ML estimates for materials that may not exist.

ML-r²SCAN+rVV10 predicts that 2L-NbS3 (remark: this method failed a lab check) has a work of separation of 0.337 J/m².

ML-r²SCAN+rVV10 predicts that 2L-RhNiTe4 (remark: this method failed a lab check) has a work of separation of 0.743 J/m².

ML-r²SCAN+rVV10 predicts that 2L-V2Se (remark: this method failed a lab check) has a work of separation of 0.489 J/m².

ML-r²SCAN+rVV10 gives 2L-CrPS4 (remark: this method failed a lab check) a work of separation of 0.254 J/m².

ML-r²SCAN+rVV10 gives 2L-MnI2 (remark: this method failed a lab check) a work of separation of 0.198 J/m².

ML-r²SCAN+rVV10 predicts that 2L-RhBr3 (remark: this method failed a lab check) has a work of separation of 0.227 J/m².

ML-r²SCAN+rVV10 gives 2L-TaRhSe4 (remark: this method failed a lab check) a work of separation of 0.341 J/m².

ML-r²SCAN+rVV10 predicts that 2L-SnF4 (remark: this method failed a lab check) has a work of separation of 0.472 J/m².

ML-r²SCAN+rVV10 gives 2L-NbNi2Se3 (remark: this method failed a lab check) a work of separation of 0.350 J/m².

ML-r²SCAN+rVV10 predicts that 2L-GaBr (remark: this method failed a lab check) has a work of separation of 0.261 J/m².

ML-r²SCAN+rVV10 gives 2L-Ta4Co2CrS12 (remark: this method failed a lab check) a work of separation of 0.340 J/m².

ML-r²SCAN+rVV10 predicts that 2L-BiCuP2S6 (remark: this method failed a lab check) has a work of separation of 0.262 J/m².

ML-r²SCAN+rVV10 predicts that bilayer AgCN2H3 (remark: this method failed a lab check) has a work of separation of 0.357 J/m².

ML-r²SCAN+rVV10 predicts that 2L-LaPS3 (remark: this method failed a lab check) has a work of separation of 0.270 J/m².

ML-r²SCAN+rVV10 gives 2L-ScCl3 (remark: this method failed a lab check) a work of separation of 0.162 J/m².

ML-r²SCAN+rVV10 gives 2L-NiS2 (remark: this method failed a lab check) a work of separation of 0.448 J/m².

ML-r²SCAN+rVV10 predicts that bilayer 1T-Nb2CSe2 (remark: this method failed a lab check) has a work of separation of 0.388 J/m².

ML-r²SCAN+rVV10 gives bilayer GeP2S6 (remark: this method failed a lab check) a work of separation of 0.259 J/m².

ML-r²SCAN+rVV10 gives 2L-LaOI (remark: this method failed a lab check) a work of separation of 0.257 J/m².

ML-r²SCAN+rVV10 gives 2L-CdC4S2H4Cl2 (remark: this method failed a lab check) a work of separation of 0.271 J/m².

ML-r²SCAN+rVV10 predicts that 2L-TaNi2 (remark: this method failed a lab check) has a work of separation of 0.382 J/m².

ML-r²SCAN+rVV10 predicts that 2L-TlGeTe (remark: this method failed a lab check) has a work of separation of 0.318 J/m².

ML-r²SCAN+rVV10 gives bilayer WBrCl3 (remark: this method failed a lab check) a work of separation of 0.209 J/m².

ML-r²SCAN+rVV10 gives 2L-IrNiTe4 (remark: this method failed a lab check) a work of separation of 0.747 J/m².